Approximate values from a learned model for materials that may not exist

1. Fd-3m Bi2Ru2O7(110) on F-43m InAs(110): ML-r2SCAN+rVV10 (remark: this method failed a lab check) work of separation 0.91 J/m²
2. cubic GeTe(100) on a SrBi₂Ta₂O₉(100) substrate: ML-r2SCAN+rVV10 (remark: this method failed a lab check) work of separation 0.81 J/m²
3. Ru₇B₃(0001) on a VN(100) substrate: ML-r2SCAN+rVV10 (remark: this method failed a lab check) work of separation 3.20 J/m²
4. Y₂Si₂O₇(110) on a PdP₂O₆(010) substrate: ML-r2SCAN+rVV10 (remark: this method failed a lab check) work of separation 0.64 J/m²
5. SrAgP(0001) on a Zn(0001) substrate: ML-r2SCAN+rVV10 (remark: this method failed a lab check) work of separation 1.04 J/m²
6. Ba₃SnO(100) on a Sr(0001) substrate: ML-r2SCAN+rVV10 (remark: this method failed a lab check) work of separation 1.01 J/m²
7. TiSi(210) on a BaHfN₂(001) substrate: ML-r2SCAN+rVV10 (remark: this method failed a lab check) work of separation 1.02 J/m²
8. TaB(010) on a BaSe(100) substrate: ML-r2SCAN+rVV10 (remark: this method failed a lab check) work of separation 1.36 J/m²
9. hexagonal GaN(112̄0) on a SrBi₂O₄(100) substrate: ML-r2SCAN+rVV10 (remark: this method failed a lab check) work of separation 0.73 J/m²
10. Ta₂O₅(100) on an InNbO₄(010) substrate: ML-r2SCAN+rVV10 (remark: this method failed a lab check) work of separation 1.88 J/m²
11. Sc₂C(011̄1) on a Fe₂B(101) substrate, fit 2: ML-r2SCAN+rVV10 (remark: this method failed a lab check) work of separation 3.28 J/m²
12. Fe₃Si(100) on a BiOF(001) substrate: ML-r2SCAN+rVV10 (remark: this method failed a lab check) work of separation 1.06 J/m²
13. MgWO₄(010) on an InS(010) substrate: ML-r2SCAN+rVV10 (remark: this method failed a lab check) work of separation 0.56 J/m²
14. Rh(111) on a Pr₂O₂Te(101) substrate: ML-r2SCAN+rVV10 (remark: this method failed a lab check) work of separation 1.34 J/m²
15. Ta₃AlC₂(0001) on a RbLaO₂(0001) substrate: ML-r2SCAN+rVV10 (remark: this method failed a lab check) work of separation 0.38 J/m²
16. V₂O₅(001) on an A15 Mo(110) substrate: ML-r2SCAN+rVV10 (remark: this method failed a lab check) work of separation 3.53 J/m²
17. monoclinic Al₂O₃(100) on a HfPdSn(110) substrate: ML-r2SCAN+rVV10 (remark: this method failed a lab check) work of separation 0.88 J/m²
18. P42/mnm TaO2(100) on P4/mmm PdHg(110): ML-r2SCAN+rVV10 (remark: this method failed a lab check) work of separation 0.76 J/m²
19. ZnSe₂(100) on a VIr₃(100) substrate: ML-r2SCAN+rVV10 (remark: this method failed a lab check) work of separation 3.25 J/m²
20. Zr(101̄0) on a RuAl(111) substrate: ML-r2SCAN+rVV10 (remark: this method failed a lab check) work of separation 5.49 J/m²
21. MnIr(110) on a CsN₃(112) substrate: ML-r2SCAN+rVV10 (remark: this method failed a lab check) work of separation 0.88 J/m²
22. Im-3m Na(100) on I41/amd BaCu2O2(001): ML-r2SCAN+rVV10 (remark: this method failed a lab check) work of separation 0.95 J/m²
23. Ca(111) on a Sc₂O₂S(0001) substrate: ML-r2SCAN+rVV10 (remark: this method failed a lab check) work of separation 0.92 J/m²
24. TiN(100) on an Ag₂SeO₄(011) substrate: ML-r2SCAN+rVV10 (remark: this method failed a lab check) work of separation 1.96 J/m²